Estimates, from a fitted model

For each compound: ML-estimated energy gap [electron volts]; ML-estimated thermal conductivity λ [W/(m K)]; ML-estimated Debye temperature [K]
BaAg0.6Na1.4SnSe3S is 2.1 0.47 190
Na2Cs2SiO4 is 5.0 0.9 280
Al0.8AsIn1.2P is 1.8 6.2 320
Cs4SnF6 is 5.4 0.48 150
OsIn2 is 0.13 7.6 290
MoS0.23Se1.77 is 1.6 20 260
Cs4CuBi2Cl12 is 2.1 0.42 140
In2CCl2 (P-3m1, no. 164) is 2.1 1.8 190